Predictions of a model fitted to DFT for possibly hypothetical materials (not first-principles results)

According to ML-r²SCAN+rVV10, V_{Bi} (q = 0) in GaBiTe2 (space group No. 166) (Bi-rich) has a formation energy of 0.31 eV. At the ML-r2SCAN level, K3TaTe2Se2 (space group No. 62) shows a κ_L (avg., isotopically pure, 300 K, r2SCAN-BTE) of 0.324 W/m·K. According to ML-r2SCAN, paired Ru-on-Rh and Rh-on-Ru antisites in RuRhSn4 (space group No. 140) (charge: 0) has a formation energy of a pair of neighbouring anti-site defects of 0.20 eV. At the ML-r²SCAN+rVV10 level, NiInSe2 (space group No. 122) shows an E_form of -0.42 eV/atom. At the ML-r²SCAN with HSE06 band edges level, V_{N} in Be4SiGe3N8 (space group No. 122) (remark: further charges may be stable) shows a charge-state transition level (-1/0) referenced to the VBM of 4.08 eV. At the ML-r2SCAN level, the (001) facet of RbSrAs (space group No. 129) shows an IP of 2.27 eV. At the ML-r²SCAN+rVV10 level, the (112) surface of Zr2PCl2 (space group Cmmm) shows a work function of 4.02 eV. According to ML-r²SCAN+rVV10, a-As-Ge-Se (33 at.% Ge and 33 at.% Se, balance As) (remark: a learned potential made the glass) has a volumetric mass density of 4.74 g cm⁻³. According to ML-r²SCAN+rVV10, Fm-3m TaC(100) on Fd-3m ZnCr2O4(100) (remark: this method failed a lab check) has a work of separation per unit area of 2.18 J/m². According to ML-r²SCAN and r²SCAN+rVV10, Cs4La4Sn4Se3S9 (space group No. 11) has an ε(0) of 14.5. According to ML-r2SCAN, the (010) facet of Sr2Rh5B4 (space group No. 69) has a work function of 2.57 eV. At the ML-HSE06 level, Ca2SnTe4 (space group Pnma) shows an estimated electronic band gap of 1.70 eV. According to ML-r²SCAN+rVV10, the Bi(0001)–NiGe(011) (MnP structure) interface (remark: this method failed a lab check) has an interface separation energy of 0.84 J/m². At the ML-r²SCAN+rVV10 level, Y2ZrCu13Si7 (space group Cm) shows an E_form of -0.37 eV/atom. According to ML-r²SCAN+U, MgNi2F6 (space group No. 162) (at 300 K) has a κ_lat without phonon-isotope scattering of 11.5 W/m·K. At the ML-r2SCAN level, the (011) facet of Y3Te2S (space group No. 71) shows a work function of 3.37 eV. According to ML-r2SCAN, Ca32Pt16PdSn15 (space group No. 42) has an estimated electronic band gap of 0.00 eV. According to an ML model of the study of a defect (r²SCAN+rVV10, against HSE06's band edges), Al_{Sb} in AlSb (remark: further charges may be stable) has an E_form (mid-gap Fermi level, growth conditions favoring the defect) of 2.02 eV. At the ML-r2SCAN level, the V3Ir/AlN(0001) interface shows an interfacial energy γ of 2.82 J/m². At the ML-HSE06 level, Cu3B3P2SeS3 (space group No. 2) shows an ε_∞ of 7.98. At the ML-r2SCAN level, Li2CaMg9 (space group No. 166) shows a plasma energy ħω_p of 4.91 eV. At the ML-r2SCAN level, V_{N} (q = 0) in YTi2N2 (space group No. 71) (N-rich) shows a formation energy of 4.59 eV. At the ML-r2SCAN level, an isolated Sn impurity in Ag (space group No. 194) shows a heat of solution ΔH_sol from the pure element of 0.04 eV. At the ML-r2SCAN level, the (110) surface of NaBeS (space group I41md) shows a r²SCAN ΔE_ads(O) of -1.32 eV. According to ML-r2SCAN, amorphous Hf70Ta16Nb14 oxide (remark: a learned potential made the glass) has a static relative permittivity ε_r of 19.7. According to ML-r2SCAN, crystalline Hf3TaN4 on amorphous HfO2 (remark: a learned potential made the glass; this method failed a lab check) has a Φ_m,eff of 4.36 eV. At the ML-r2SCAN level, amorphous Ca77Mg18Mn5 (remark: a learned potential made the glass) shows a ΔE_f of 0.06 eV/atom. According to ML-r2SCAN, Hf2ZrPt9 (space group No. 123) has a plasma energy ħω_p of 1.99 eV. At the ML-r2SCAN level, a-AlBiON (27.5 at.% Al, 16.2 at.% Bi, 37.7 at.% O and 18.6 at.% N) (remark: a learned potential made the glass) shows a static relative permittivity ε_r of 15.9. At the ML-r2SCAN level, the (001) facet of La4PNS2 (space group No. 10) shows a r²SCAN ΔE_ads(H) of -0.75 eV. According to ML-r²SCAN+U, olivine MgNiSiO4 (remark: without LO-TO splitting) has a highest Γ-point phonon frequency of 993 cm^-1. At the ML-r²SCAN+rVV10 level, amorphous germanium scandium hafnium oxide (Sc/(Ge+Sc+Hf) = 0.36, Hf/(Ge+Sc+Hf) = 0.08) (remark: a learned potential made the glass) shows a volumetric mass density of 4.62 g cm⁻³.